Estimated by a model fitted to DFT

We ran estimated r2SCAN+rVV10 on P6/mmm MgB2(10-11) on Fm-3m Pt(111) and found that its work of interfacial separation is 3.9 J m⁻². We ran estimated r2SCAN+rVV10 on Pm-3m TiRu(111) on F-43m AlSb(110) (remark: this method failed a lab check: work of separation) and found that its work of interfacial separation is 3.29 J m⁻². When Cmcm YGe$_{3}$ (010) on top of Im$\bar{3}$m Mo (110) is calculated with estimated r2SCAN+rVV10, the work of interfacial separation is 4.2 J m⁻². We ran estimated r2SCAN+rVV10 on Pm-3m ScPd3(100) on I4/m Nb5Se4(110) and found that its work of interfacial separation is 1.93 J m⁻². We ran estimated r2SCAN+rVV10 on P4mm PbTiO$_{3}$ (100) on top of Pnnm Bi$_{2}$O$_{2}$S (110) and found that its work of interfacial separation is 0.99 J m⁻². When Fm$\bar{3}$m Ac (100) on top of Pbcn FeAl$_{3}$Si$_{2}$ (001) is calculated with estimated r2SCAN+rVV10, the work of interfacial separation is 2.42 J m⁻². When I4$_{1}$/amd Sn (110) on top of I4/mcm Ta$_{2}$Ni (110) is calculated with estimated r2SCAN+rVV10, the work of interfacial separation is 3.28 J m⁻². When Fd$\bar{3}$m LiGa (100) on top of Immm V$_{3}$B$_{4}$ (110) is calculated with estimated r2SCAN+rVV10, the work of interfacial separation is 2.75 J m⁻². We ran estimated r2SCAN+rVV10 on Pm-3m SmRh(110) on R-3m RbDyO2(0001) (remark: this method failed a lab check: work of separation) and found that its work of interfacial separation is 0.28 J m⁻². When P6$_{3}$/mmc Re (10$\bar{1}$0) on top of Cmcm Pd$_{3}$Te$_{2}$ (110) is calculated with estimated r2SCAN+rVV10, the work of interfacial separation is 3.17 J m⁻². When Pm$\bar{3}$n Cr$_{3}$Si (111) on top of Pm$\bar{3}$m TmIn$_{3}$ (100) is calculated with estimated r2SCAN+rVV10, the work of interfacial separation is 3.15 J m⁻². When F-43m AlAs(110) on I4/mmm K2HgO2(001) is calculated with estimated r2SCAN+rVV10, the work of interfacial separation is 0.31 J m⁻².